amorphous Si62Hf23Ge15 oxide by ML-r²SCAN+rVV10 (remark: a learned potential made the glass) => formation energy -2.92 eV per atom